Nd$_{20}$SnGe$_3$Te$_5$Se$_{15}$ (space group P6$_3$mc, hexagonal) was studied in ML-r2SCAN+rVV10, where its Drude plasma energy ħΩ_p equals 2.30 eV. Within ML-HSE06+SOC, the InGaP (81.25% In)–In$_{0.6875}$Al$_{0.1875}$Ga$_{0.125}$As$_{0.5}$P$_{0.5}$ heterointerface, pseudomorphic on InP(001) (remark: this method failed a lab check) is found to have a conduction band offset of In$_{0.6875}$Al$_{0.1875}$Ga$_{0.125}$As$_{0.5}$P$_{0.5}$ with respect to In$_{0.8125}$Ga$_{0.1875}$P of 0.00 eV.